Estimates from a network trained on simulations for possibly hypothetical materials.

GeO2-SnO2-Ga2O3-In2O3 glass (molar ratio 36.6:32.7:16.3:14.4)
functional: ML-r2SCAN+rVV10
remark: a learned potential made the glass
energy of formation: -1.80 eV/atom